Rh4CoGa (103) [P4/mmm, tetragonal]
functional: ML-r²SCAN
work function Φ: 4.91 eV

magnesium pyrovanadate (Mg2V2O7) [P2_1/c, monoclinic], promethium substitutional on magnesium (Pm_{Mg})
functional: ML-r²SCAN with HSE06 band edges
remark: further charges may be stable; 4f levels left out
ε(0/1+) − E_v: 3.70 eV

MgRh2O4 [Fd-3m, cubic]
functional: ML-HSE06, on the structure from r²SCAN+U+rVV10
ε_∞: 5.21

Ba2Fe(AcO3)2 [P-1, triclinic]
functional: ML-r²SCAN+U
m_e*: 0.92 m0